The numbers that follow are not calculations or measurements: all are machine-learned estimates of what the specified method would give. Some random noise has been added.

Estimated HSE06 hybrid DFT puts the trapping energy (energy released when the neutral cluster binds one more neutral interstitial) for α-Ge containing an interstitial palladium atom attached to the vacancy-dopant cluster CV at 3.7 eV.
Estimated r²SCAN+rVV10 predicts the interfacial work of separation for Ag(001) deposited over 2.0e14 atoms/cm² of carbon on Mo2C(111) (remark: this method has passed no lab check, and failed one on pairs that react) to be 2.19 J/m^2.
Turning to interstitial Fe next to interstitial Sc in diamond cubic Si (Fd-3m), the estimated HSE06 hybrid DFT binding energy (positive if they attract) (between neutral defects) amounts to 1.2 eV.
Using estimated r2SCAN meta-GGA, we find that the segregation energy (best interface site versus semiconductor bulk, negative values favour pile-up) for tantalum at an interstitial site at the plane of contact between amorphous Ta0.8B0.2O2.3 and Si3Ge(001) (remark: an idealized interface; a learned potential made the glass) is -0.28 eV.
